Estimated by a model fitted to DFT

Calculations on I4/mcm Hf2Si(001) on P4/nmm PrOI(001) with surrogate r²SCAN+rVV10 (remark: this method failed a lab check: work of separation) yield an ideal work of separation (W_sep) of 0.69 J m-2. Calculations on K (110) on top of K-terminated cubic perovskite-structured KMgF3 (001) with surrogate r²SCAN+rVV10 (remark: this method failed a lab check: a work of adhesion's change between two substrates) yield a separation work of 0.18 J m-2. Calculations on the Nb2B3 (111)/CoAl (110) interface with surrogate r²SCAN+rVV10 yield an ideal work of separation (W_sep) of 3.85 J m-2. Calculations on the Ti3Al (0001)/NaBr (100) interface with surrogate r²SCAN+rVV10 (remark: this method failed a lab check: work of separation) yield an ideal work of separation (W_sep) of 0.58 J m-2. Calculations on the Si (100)/MnO2 (100) interface with surrogate r²SCAN+rVV10 yield an ideal work of separation (W_sep) of 2.97 J m-2. With surrogate r²SCAN+rVV10, we obtain for Pm-3m VIr3(110) on I-42d MgSiAs2(100) (remark: this method failed a lab check: work of separation) an ideal work of separation (W_sep) of 2.99 J m-2. Calculations on Nb(110) on PtSi(210) (MnP structure) with surrogate r²SCAN+rVV10 (remark: this method has passed no lab check, and failed one on pairs that react) yield a separation work of 3.56 J m-2. Calculations on the CuAlS2 (101)/Lu2Si2O7 (010) interface with surrogate r²SCAN+rVV10 yield an ideal work of separation (W_sep) of 0.96 J m-2. Calculations on the Hf2S (10-10)/CuInO2 (01-12) interface with surrogate r²SCAN+rVV10 (remark: this method failed a lab check: work of separation) yield an ideal work of separation (W_sep) of 2.59 J m-2. Calculations on Ga (010) on top of rock salt-structured NaCl (110) with surrogate r²SCAN+rVV10 (remark: this method failed a lab check: a work of adhesion's change between two substrates) yield a separation work of 0.33 J m-2. Calculations on the Ti3AlN (110)/Pt2Si (101) interface with surrogate r²SCAN+rVV10 yield an ideal work of separation (W_sep) of 4.18 J m-2.